Neural-network predictions for known or invented materials.

1. ZnCdS2 (space group Pmc21), Li on Zn's site, in the growth that favours it most: ML-r²SCAN+rVV10 with HSE06 band edges (remark: further charges may be stable) energy of formation for net charge 0 with the electron chemical potential at the VBM 1.16 eV
2. monoclinic MgZn2Se3 (space group Cc, #9), chlorine dopant on a selenium site, in the growth that favours it most: ML-r²SCAN with HSE06 band edges (remark: further charges may be stable) energy of formation for net charge 0 with the electron chemical potential at the VBM 1.71 eV
3. triclinic SrSiO3 (space group P-1, #2), carbon dopant on an oxygen site, in the growth that favours it most: ML-r²SCAN with HSE06 band edges (remark: further charges may be stable) energy of formation for net charge 0 with the electron chemical potential at the VBM 3.75 eV
4. monoclinic InScO2Te (space group P21/m, #11), indium antisite on the scandium site, in the growth that favours it most: ML-r²SCAN with HSE06 band edges (remark: further charges may be stable) energy of formation for net charge 0 with the electron chemical potential at the VBM 0.44 eV
5. cubic ordered In0.25Al0.75Sb (space group P-43m, #215), tin dopant on an indium site, in the growth that favours it most: ML-r²SCAN+rVV10 with HSE06 band edges (remark: further charges may be stable) energy of formation for net charge 0 with the electron chemical potential at the VBM 0.94 eV
6. tetragonal ordered Ga0.5Al0.5P (space group P-4m2, #115), silicon dopant on an aluminum site, in the growth that favours it most: ML-r²SCAN with HSE06 band edges (remark: further charges may be stable) energy of formation for net charge 0 with the electron chemical potential at the VBM 1.09 eV
7. monoclinic Ba2ZnSe3 (space group Cc, #9), fluorine dopant on a selenium site, in the growth that favours it most: ML-r²SCAN+rVV10 with HSE06 band edges (remark: further charges may be stable) energy of formation for net charge 0 with the electron chemical potential at the VBM 2.04 eV
8. rhombohedral Zn3Bi2S6 (space group R3, #146), bismuth antisite on the zinc site, in the growth that favours it most: ML-r²SCAN+rVV10 with HSE06 band edges (remark: further charges may be stable) energy of formation for net charge 0 with the electron chemical potential at the VBM 1.25 eV
9. Ca2MgO3 (space group P-3m1), Eu on Ca's site, in the growth that favours it most: ML-r²SCAN with HSE06 band edges (remark: further charges may be stable) energy of formation for net charge 0 with the electron chemical potential at the VBM 0.61 eV
10. CdLaSbSe (space group R3m), Se on Sb's site, in the growth that favours it most: ML-r²SCAN+rVV10 with HSE06 band edges (remark: further charges may be stable) energy of formation for net charge 0 with the electron chemical potential at the VBM 0.84 eV
11. rhombohedral Sc3BiO6 (space group R-3, #148), bismuth vacancy, in the growth that favours it most: ML-r²SCAN with HSE06 band edges (remark: further charges may be stable) energy of formation for net charge 0 with the electron chemical potential at the VBM 3.48 eV
12. rhombohedral CuSbS3 (space group R-3, #148), magnesium dopant on a copper site, in the growth that favours it most: ML-r²SCAN+rVV10 with HSE06 band edges (remark: further charges may be stable) energy of formation for net charge 0 with the electron chemical potential at the VBM 0.57 eV
13. hexagonal Cs2Se2 (space group P-62m, #189), bromine dopant on a selenium site, in the growth that favours it most: ML-r²SCAN+rVV10 with HSE06 band edges (remark: further charges may be stable) energy of formation for net charge 0 with the electron chemical potential at the VBM 0.62 eV
14. rhombohedral ZnGa4Sb4Te (space group R3m, #160), gallium antisite on the antimony site, in the growth that favours it most: ML-r²SCAN with HSE06 band edges (remark: further charges may be stable) energy of formation for net charge 0 with the electron chemical potential at the VBM 1.13 eV
15. CuZnBiSe3 (space group P-1), Co on Zn's site, in the growth that favours it most: ML-r²SCAN with HSE06 band edges (remark: further charges may be stable) energy of formation for net charge 0 with the electron chemical potential at the VBM 0.23 eV
16. GeTeS (space group P21/c), F on Te's site, in the growth that favours it most: ML-r²SCAN+rVV10 with HSE06 band edges (remark: further charges may be stable) energy of formation for net charge 0 with the electron chemical potential at the VBM 1.21 eV